A fitted model's guesses for known or invented materials.

Calculations on Ca₃EuBr₈ (R3̄m, #166) with ML-r2SCAN+rVV10 yield a hole effective mass of 27.4 m_0.

Calculations on O migration by the vacancy mechanism in CaO (Fm-3m) (charge: -2, path: the easiest) with ML-r2SCAN on a learned potential's paths yield an activation barrier for hopping of 2.02 eV.

Calculations on the (112̄) TlMg₂SbO₆ surface (C2/m, #12) with an ML model of the study of adsorption in HSE06 (starting from r2SCAN's structures) yield a HSE06 ΔE_ads(H) of -1.63 eV.

With ML-r2SCAN+rVV10, we obtain for the Sr(001)–B-terminated aluminium diboride-type MgB₂(0001) interface (remark: this method failed a lab check) a work of interfacial separation per unit area of 3.01 J m⁻².

Calculations on the (111) In₂Co₃Pd surface (P4₂/m, #84) with an ML model of the study of adsorption in HSE06+D4 (starting from r2SCAN's structures) yield an adsorption energy E_ads of COOH calculated using HSE06 with the D4 dispersion correction of -1.46 eV.

With ML-DFT (r2SCAN), we obtain for Sc₅SnSe₅ (C2/m, #12) a predicted E_gap of 0.00 eV.

Calculations on the (108) Y₂MgSc₂Zn₄Cu surface (P4/mmm, #123) with ML-DFT (r2SCAN) yield a vacuum work function of 3.56 eV.

With ML-r2SCAN+rVV10 with HSE06 band edges, we obtain for Si on Ga's site in AgGaTeSe (Cc) (in the growth that favours it most) (remark: further charges may be stable) an E_form (EF at midgap) of 0.65 eV.

Calculations on a neutral missing nitrogen atom in Lu₈Ge₇N₆ (R3̄m, #166) (nitrogen chemical potential at its upper limit) with ML-DFT (r2SCAN) yield a defect formation energy of 3.65 eV.

Calculations on a missing niobium atom in cubic perovskite rubidium niobate (growth conditions most conducive to defect formation) with ML-r2SCAN with HSE06 band edges (remark: further charges may be stable) yield an E_form (EF at midgap) of 4.06 eV.

Calculations on lanthanum substituting for strontium in Sr₄RhTaO₈ (Cmmm, #65) with ML-DD-RSH-CAM (remark: further charges may be stable) yield a (0/1-) CTL above the VBM of 4.15 eV.

With ML-DFT (r2SCAN), we obtain for SrGeTa2O8 (C2/c) a total (electronic + ionic) dielectric constant of 15.8.

Calculations on the (100) Hf₂V₂MoO₁₂ surface (Pbcn, #60) with ML-DFT (r2SCAN) yield an IP of 8.24 eV.

With ML-DFT (r2SCAN), we obtain for the amorphous Al₂O₃/crystalline NbZrC₂ interface (remark: a learned potential made the glass) an unrelaxed interfacial separation energy per unit area of 1.32 J m⁻².

With ML-hybrid DFT (HSE06), we obtain for Ga–Si–Te–Se glass (7 at.% Ga, 16 at.% Si, 23 at.% Te and 54 at.% Se) (remark: a learned potential made the glass) a predicted Eg excluding tail states of 1.90 eV.

Calculations on amorphous Si63Sc30Ti7 oxide with ML-DFT (r2SCAN) (remark: a learned potential made the glass) yield a ΔEf of -3.13 eV/atom.